Machine-learning estimates, not calculations

Task: estimate the surrogate r2SCAN+rVV10 result for Pm-3m TmTl(100) on Cmcm MgTi2O5(110) (remark: this method failed a lab check: work of separation).
Answer: work of separation (WoS) 2.5 J m-2

Task: estimate the surrogate r2SCAN+rVV10 result for bcc Nb (111) on top of rhombohedral BaSnF₆ (11-20) (remark: this method failed a lab check: work of separation).
Answer: work of separation (WoS) 2.5 J m-2

Q: What does surrogate r2SCAN+rVV10 give for P-6m2 MoP(10-11) on Pbam Ca2SnO4(010) (remark: this method failed a lab check: work of separation)?
A: The work of separation (WoS) is 2 J m-2.

Task: estimate the surrogate r2SCAN+rVV10 result for fcc Pt (111) on top of tetragonal La₂O₂Te (101) (remark: this method failed a lab check: work of separation).
Answer: work of separation (WoS) 1.1 J m-2

Q: What does surrogate r2SCAN+rVV10 give for hexagonal NbN (10-10) on top of tetragonal BaTe₂ (100) (remark: this method failed a lab check: work of separation)?
A: The work of separation (WoS) is 0.6 J m-2.

Q: What does surrogate r2SCAN+rVV10 give for cubic MgPd (110) on top of rhombohedral Ca₂AsI (0001) (remark: this method failed a lab check: work of separation)?
A: The work of separation (WoS) is 0.3 J m-2.

Q: What does surrogate r2SCAN+rVV10 give for Al(001) on Ta-ended TaN(10−11) (tungsten carbide structure) (remark: this method has passed no lab check, and failed one on pairs that react)?
A: The interfacial cleavage energy is 3.5 J m-2.

Task: estimate the surrogate r2SCAN+rVV10 result for Pm-3n V3Sb(110) on Pm-3m LaPd3(110).
Answer: work of separation (WoS) 4.1 J m-2